Learned estimates of DFT results (not calculations)

ML-r2SCAN meta-GGA predicts that Ti3Tl2F14 (space group Pnma) (remark: without LO-TO splitting) has a top optical phonon of 710 cm⁻¹.
ML-r2SCAN meta-GGA gives Ca$_4$Y$_3$Cu$_3$Ag$_2$ (space group C2/m, #12) a plasma frequency of 2.70 eV.
ML-HSE06 with spin-orbit coupling where it matters gives Er$_2$Ga$_4$O$_9$ (space group C2/m, #12) a mean electron mass of 0.36 electron masses.
ML-r2SCAN meta-GGA gives elemental lead (Pb) (space group Fd$\bar{3}$m, #227) a mean linear thermal expansion at 300 K of 14.8 ppm/K.
ML-r2SCAN+U predicts that ZnNi$_3$(P$_2$O$_7$)$_2$ (space group P321, #150) has a hole mass of 9.3 m_e.
ML-r2SCAN meta-GGA gives the (011) surface of DyScS3 (space group Cmcm) (remark: 4f levels left out) an ionization potential of 6.41 eV.
ML-r2SCAN meta-GGA gives iron dissolved at low concentration in elemental gallium (Ga) (space group P6/mmm, #191) a heat of solution from its element of 0.40 eV.
ML-r2SCAN meta-GGA predicts that VAu2 on ZnO(0001) has an interface energy of -0.05 J/m².
ML-r2SCAN+rVV10 predicts that Cs$_3$NbSe$_4$ (space group Pnma, #62) has a mean electron mass of 2.57 electron masses.
ML-r2SCAN meta-GGA gives a neutral W vacancy in W$_3$(P$_2$O$_7$)$_2$ (space group P$\bar{1}$, #2) (in the tungsten-rich limit) a defect formation energy of 0.10 eV.
ML-HSE06 + spin-orbit coupling gives the AlAsP (18.75% P)/aluminum arsenide heterojunction, pseudomorphic on Si(001) (remark: this method failed a lab check) an electron barrier from the first layer into the second of 0.07 eV.
ML-G0W0 with spin-orbit coupling gives Li7InAl8Sb16 (space group I-4) an estimated band gap of 1.31 eV.
ML-r2SCAN+rVV10 predicts that glassy In$_{0.44}$Te$_{0.42}$Sn$_{0.14}$O$_{1.78}$ (remark: a learned potential made the glass) has a density of 6.16 g/cm³.
ML-r2SCAN meta-GGA gives SrScZnAu2 (space group P6/mmm) a plasma frequency of 4.08 eV.
ML-HSE06 hybrid DFT predicts that KCuBeTiSe3S (space group P-1) has an estimated band gap of 1.84 eV.
ML-r2SCAN meta-GGA gives the (010) surface of Ta6Se (space group P-1) a work function of 3.90 eV.
ML-HSE06 on a learned potential's paths gives interstitial Mg (Mg$_{\mathrm{i}}$) diffusion in magnesium metasilicate (MgSiO$_3$) (space group R$\bar{3}$, #148) (ion charge: 2, path: the easiest) a migration barrier of 2.10 eV.
ML-r2SCAN+rVV10 predicts that glassy Y$_{0.65}$Si$_{0.2}$Al$_{0.15}$O$_{1.6}$ (remark: a learned potential made the glass) has a density of 4.45 g/cm³.
ML-r2SCAN+rVV10 gives the WSSe monolayer (S side down)/Ti$_3$C$_2$Cl$_2$ interface a unrelaxed work of separation of 0.29 J/m².
an ML model of a dielectric-dependent hybrid + spin-orbit coupling gives the β-(In$_{0.25}$Ga$_{0.75}$)$_2$O$_3$/β-Al$_{0.75}$In$_{0.25}$GaO$_3$ heterojunction, pseudomorphic on β-Al$_{0.25}$In$_{0.5}$Ga$_{1.25}$O$_3$($\bar{2}$01) (remark: this method failed a lab check) an electron barrier from the first layer into the second of 0.53 eV.
ML-r2SCAN meta-GGA predicts that non-crystalline Co$_{0.56}$Zr$_{0.2}$Fe$_{0.12}$B$_{0.12}$ (remark: a learned potential made the glass) has a density of 7.84 g/cm³.
ML-r2SCAN+rVV10 predicts that PtGeS4 (space group P2/m) (remark: without LO-TO splitting) has a top optical phonon of 369 cm⁻¹.
ML-r2SCAN meta-GGA gives Zr6Ir2AuC3 (space group Pmm2) an estimated band gap of 0.00 eV.
ML-r2SCAN meta-GGA gives barium monosilicide in contact with c-BN(110) an interface energy of 3.03 J/m².
ML-r2SCAN, quasi-harmonic to first order predicts that Hf$_2$Sc$_2$TiGaC$_4$ (space group Cmme, #67) has a mean linear thermal expansion at 300 K by r2SCAN of 6.7 10⁻⁶/K.
ML-r2SCAN meta-GGA predicts that the (210) face of HfCuGe (space group Pnma, #62) has an adsorption energy of O by r2SCAN of -1.88 eV.
ML-HSE06 hybrid DFT gives a substitutional Cl impurity at the F site in hexagonal tungsten bronze-type aluminium trifluoride (remark: further charges may be stable) a transition level above valence band (+1/0) of 2.22 eV.
ML-r2SCAN+U gives Th$_9$Te$_9$P$_6$W$_2$ (space group P$\bar{1}$, #2) a mean electron mass of 1.42 electron masses.
ML-DFT (PBEsol) gives the (010) face of Ba$_2$CeMg$_{15}$InPt$_6$ (space group Cm, #8) a work function of 3.22 eV.
ML-DFT (PBEsol) gives Ti$_3$Na$_2$O (space group P4$_1$32, #213) an energy of formation of -0.65 eV per atom.
ML-HSE06 + spin-orbit coupling gives the AlGaAs (62.5% Al)/AlGaAs (56.25% Al) heterojunction, pseudomorphic on GaAs(001) (remark: this method failed a lab check) an electron barrier from the first layer into the second of 0.04 eV.
ML-r2SCAN meta-GGA predicts that glassy Ga$_{0.22}$Ge$_{0.47}$Se$_{0.16}$S$_{0.15}$ (remark: a learned potential made the glass) has a static dielectric constant of 18.1.